Estimates, from a fitted model

cubic Y-Bi compound Y₄Bi₃ (I-43d)'s room-temperature ML-estimated elastic modulus is 77 GPa.